Rough figures, taken from calculations and perturbed at random

- rock-salt MgO, nearest-neighbour pair of F on the O sublattice and a vacancy on the Mg sublattice: approximate HSE06 binding energy of the +2 complex 0.23 eV
- c-Si, Pt on Si's site next to interstitial O: approximate HSE06 equilibrium binding energy at the conduction band's bottom 0.59 eV
- wurtzite GaN, Ca on Ga's site next to a vacancy of Ga: approximate HSE06 (remark: Ca_Ga–v_Ga can rearrange into a lower defect) binding energy (attraction positive) for Ca_Ga(-1) + v_Ga(-2) → Ca_Ga–v_Ga(-3) -0.29 eV
- cubic Y2O3 in Ia-3, Zr_Y-O_i pair: approximate HSE06 binding energy of the complex formed via Zr_Y(+1) + O_i(0) → Zr_Y–O_i(+1) 0.18 eV
- bixbyite In2O3, complex of an empty In lattice site and a single H interstitial at nearest-neighbour separation: approximate HSE06 fixed-charge binding energy for v_In(-3) + H_i(+1) → v_In–H_i(-2) 2.86 eV
- InGaZnO4 in P2/m, V_In defect immediately neighbouring N substituting for O, an ordered alloy: approximate HSE06 (remark: N_O–v_In(+4) may not be converged; N_O(+4) may not be converged; the host may rearrange around v_In(0)) binding energy of the +4 complex 5.33 eV
- 4H-SiC, complex of As substituting for Si and P in place of one C atom: approximate HSE06 (remark: As_Si–P_C(+2) can rearrange into a lower defect) binding energy (positive if they attract) (As_Si(+1) + P_C(+1) → As_Si–P_C(+2)) -0.47 eV
- wurtzite ZnO in P63mc, F_O-N_O pair: approximate HSE06 equilibrium binding energy at mid-gap 0.52 eV
- zinc-blende CdTe, single Cd vacancy with the H_i defect as its nearest neighbour: approximate HSE06 defect-pair binding energy for v_Cd(-2) + H_i(+1) → v_Cd–H_i(-1) 0.81 eV
- β-Si3N4 in P63/m, C on N's site next to Mg on Si's site: approximate HSE06 (remark: C_N–Mg_Si can rearrange into a lower defect) binding energy associated with C_N(+1) + Mg_Si(0) → C_N–Mg_Si(+1) 1.07 eV
- low quartz (SiO2), K atom at an interstitial site beside Al on the Si site: approximate HSE06 binding energy of the complex formed via Al_Si(0) + K_i(+1) → Al_Si–K_i(+1) 0.49 eV
- germanium, carbon at a germanium site next to carbon replacing a germanium atom: approximate HSE06 complex binding energy for total charge -2 -1.46 eV
- fluorite CaF2, calcium vacancy paired with interstitial fluorine: approximate HSE06 pair binding energy at total charge -2 0.51 eV
- monoclinic ZrO2, Sc at a site normally held by Zr with a vacancy left by a missing O atom as its nearest neighbour: approximate HSE06 binding energy with pair and constituents neutral 4.27 eV
- cubic BN, nearest-neighbour pair of a vacant N site and the V_B defect: approximate HSE06 (remark: v_N can rearrange into a lower defect) energy gain upon v_B(-2) + v_N(+1) → v_B–v_N(-1) 3.27 eV
- zircon-type HfSiO4, nearest-neighbor pair of an O vacancy and substitutional La on the Hf sublattice: approximate HSE06 binding energy (positive if they attract) (La_Hf(-1) + v_O(-2) → La_Hf–v_O(-3)) -0.4 eV
- β-Ga2O3, C_O-In_Ga pair: approximate HSE06 pair binding energy for a Fermi level at the conduction band's bottom -0.06 eV
- quartz-type GeO2, F_O substitutional defect and a vacant Ge site on neighbouring sites: approximate HSE06 (remark: F_O–v_Ge(-3) may not be converged; F_O–v_Ge can rearrange into a lower defect; v_Ge can rearrange into a lower defect) binding energy of the complex formed via F_O(-1) + v_Ge(-2) → F_O–v_Ge(-3) 3.96 eV
- monoclinic HfO2, extra N atom between lattice sites immediately neighbouring substitutional Nb on the Hf site: approximate HSE06 (remark: Nb_Hf–N_i can rearrange into a lower defect; N_i can rearrange into a lower defect) binding energy in the neutral charge state 1.98 eV
- In0.5Ga0.5As, with In and Ga in alternate (001) planes (the real alloy is mostly random), Si on In's site next to a vacancy of Ga: approximate HSE06 (remark: Si_In–v_Ga can rearrange into a lower defect; v_Ga can rearrange into a lower defect) energy released by the reaction Si_In(+1) + v_Ga(-3) → Si_In–v_Ga(-2) 0.75 eV
- sinoite (Si2N2O), Al atom occupying a Si site next to an Al atom occupying a Si site: approximate HSE06 pair binding energy at total charge +1 0.45 eV
- alpha-Al2O3 in R-3c, Si-on-Al substitution as a nearest neighbour of one Ti atom in place of a host Al atom: approximate HSE06 (remark: some electrons of Si_Al(-3) may be the host's own) complex binding energy for total charge -4 -0.37 eV
- cubic GaSb, nearest-neighbour configuration of the Sb vacancy and the Be-on-Ga substitution: approximate HSE06 (remark: v_Sb can rearrange into a lower defect) binding energy for all-neutral constituents 1.24 eV
- zinc-blende GaAs, Se at a site normally held by As with a single In atom replacing Ga as its nearest neighbour: approximate HSE06 complex binding energy for total charge +1 0.05 eV